Surrogate-model predictions

compound & symmetry & case & theory & result \\
\hline
Al2O3 & C2/m & +1 state of I_O–V_O pair, θ-phase & surrogate r2SCAN & hopping barrier for long-range diffusion 4.06 eV \\
LiTaO3 & R3c & Mn(i)^+2, rhombohedral & ML-predicted r2SCAN & long-range migration barrier 1.37 eV \\